Compound & Method & Remark & Work of separation [J/m²] \\
\hline
Fm-3m GeTe(100) on R-3m CdCl2(0001) & ML-r2SCAN+rVV10 & this method failed a lab check & 0.23 \\
cubic Au(111) on top of cubic SrO(100), fit 2 & ML-r2SCAN+rVV10 & this method failed a lab check & 0.82 \\
Pm-3m MgAg(100) on Fm-3m CoSi2(111) & ML-r2SCAN+rVV10 & this method failed a lab check & 2.27 \\
P-3m1 SrZn2P2(10-11) on Fd-3m Si(111) & ML-r2SCAN+rVV10 & this method failed a lab check & 1.39 \\
tetragonal Ir₃Si(101) on top of tetragonal NbAs(001) & ML-r2SCAN+rVV10 & this method failed a lab check & 5.29 \\
I-42d MgGeAs2(110) on Fd-3m Ge(100) & ML-r2SCAN+rVV10 & this method failed a lab check & 1.34 \\
cubic BeSe(110) on top of tetragonal HfO₂(001), fit 4 & ML-r2SCAN+rVV10 & this method failed a lab check & 1.16 \\
cubic YIr₂(110) on top of rhombohedral BiAlO₃(11-20) & ML-r2SCAN+rVV10 & this method failed a lab check & 3.02 \\
P-6m2 WC(11-20) on P-4m2 CdZnTe2(112) [zincblende (110)] & ML-r2SCAN+rVV10 & this method failed a lab check & 1.71 \\
hexagonal Hf₂S(0001) on top of cubic Ir₂P(100) & ML-r2SCAN+rVV10 & this method failed a lab check & 6.18 \\
monoclinic ZnV₂O₆(10-1) on top of tetragonal BaSrTi₂O₆(100) [perovskite (110)] & ML-r2SCAN+rVV10 & this method failed a lab check & 1.22 \\
hexagonal Ti(10-11) on top of cubic Ca₃SnO(100) & ML-r2SCAN+rVV10 & this method failed a lab check & 1.87 \\
P6222 NbSi2(10-10) on Pnma BaI2(100) & ML-r2SCAN+rVV10 & this method failed a lab check & 0.74 \\
cubic Xe(100) on top of tetragonal NbAs(001) & ML-r2SCAN+rVV10 & this method failed a lab check & 0.53 \\
Fm-3m SrSe(100) on Pnma BaI2(101) & ML-r2SCAN+rVV10 & this method failed a lab check & 0.38 \\
cubic YNi₂(110) on top of tetragonal PbTiO₃(100) & ML-r2SCAN+rVV10 & this method failed a lab check & 2.66 \\
trigonal SiO₂(10-10) on top of monoclinic Y₂GeO₅(110) & ML-r2SCAN+rVV10 & this method failed a lab check & 2.79 \\
trigonal BaZnO₂(01-12) on top of rhombohedral RbHoS₂(0001) & ML-r2SCAN+rVV10 & this method failed a lab check & 0.50 \\
Fm-3m Pt(111) on C2/c YNbO4(22-1) & ML-r2SCAN+rVV10 & this method failed a lab check & 1.30 \\
Pbcn W2C(101) on Pca21 HfO2(110) & ML-r2SCAN+rVV10 & this method failed a lab check & 2.75 \\
rhombohedral RbErS₂(0001) on top of rhombohedral GeSb₂Te₄(0001) & ML-r2SCAN+rVV10 & this method failed a lab check & 0.25 \\
I41/amd ThSiO4(100) on Fm-3m GeTe(111) & ML-r2SCAN+rVV10 & this method failed a lab check & 0.52 \\
rhombohedral RbErS₂(10-14) on top of tetragonal Ba₃SiO₅(112) & ML-r2SCAN+rVV10 & this method failed a lab check & 0.76 \\
P42/nmc HfO2(001) on F-43m InAs(110) & ML-r2SCAN+rVV10 & this method failed a lab check & 0.55 \\